Approximate values: calculated results with some random noise added.

Note that the approximate hybrid DFT (HSE06) metastable (+/0) defect level below the bottom of the conduction band for a complex of an Y-on-Ca substitution and an Y-on-Ca substitution (Y$_\text{Ca}$–Y$_\text{Ca}$) in CaF$_{2}$ (Fm$\bar{3}$m) (remark: the host may rearrange around Y_Ca–Y_Ca(0)) is about 1.59 eV.
The table lists the approximate hybrid DFT (HSE06) metastable (3−/4−) defect level below the bottom of the conduction band for a complex of a Sr-on-Hf substitution and an O vacancy (Sr$_\text{Hf}$–V$_\text{O}$) in HfO$_{2}$ (Pca2$_{1}$) as about 0.3 eV.
Note on a complex of a La-on-Zr substitution and an Y-on-Zr substitution (La$_\text{Zr}$–Y$_\text{Zr}$) in HfZrO$_{4}$ (Pc, ordered alloy): metastable (0/−) defect level below the bottom of the conduction band with approximate hybrid DFT (HSE06) is about 4.13 eV.
The value we adopt for the approximate hybrid DFT (HSE06) metastable (2−/3−) defect level below the bottom of the conduction band of a complex of a Ga-on-Zr substitution and a Mg-on-Zr substitution (Ga$_\text{Zr}$–Mg$_\text{Zr}$) in monoclinic ZrO$_{2}$ (P2$_{1}$/c) is about 2.95 eV.
Turning to a complex of a native O interstitial and a native O interstitial (O$_\text{i}$–O$_\text{i}$) in cubic Y$_{2}$O$_{3}$ (Ia$\bar{3}$), the approximate hybrid DFT (HSE06) metastable (0/−) defect level below the bottom of the conduction band amounts to 4.05 eV.
For a complex of a Si-on-Ga substitution and a native O interstitial (Si$_\text{Ga}$–O$_\text{i}$) in InGaZnO$_{4}$ (P2/m, ordered alloy), the approximate hybrid DFT (HSE06) metastable (+/0) defect level below the bottom of the conduction band is about -0.19 eV.
For a system consisting of an oxygen–titanium divacancy (V$_\text{O}$–V$_\text{Ti}$) in rutile (TiO$_{2}$) (remark: sensitive to the host's soft mode; the host may rearrange around v_O–v_Ti(+1); the host may rearrange around v_O–v_Ti(0)), the approximate hybrid DFT (HSE06) metastable (+/0) defect level below the bottom of the conduction band is about 1.72 eV.
With approximate hybrid DFT (HSE06), the metastable (2+/+) defect level below the bottom of the conduction band for C on O's site next to F on O's site in beta-Ga2O3 (C2/m) is 2.5 eV.
In the case of a complex of a F-on-O substitution and a Sb-on-Ge substitution (F$_\text{O}$–Sb$_\text{Ge}$) in rutile GeO$_{2}$ (P4$_{2}$/mnm), the metastable (+/0) defect level below the bottom of the conduction band from approximate hybrid DFT (HSE06) is about 0.22 eV.
[approximate hybrid DFT (HSE06)] The metastable (0/−) defect level below the bottom of the conduction band for a complex of a Ge-on-La substitution and a Zr-on-La substitution (Ge$_\text{La}$–Zr$_\text{La}$) in hexagonal La$_{2}$O$_{3}$ (remark: Ge_La–Zr_La(0) has rearranged away from the named sites; the host may rearrange around Ge_La–Zr_La(0)) is 1.0 eV.
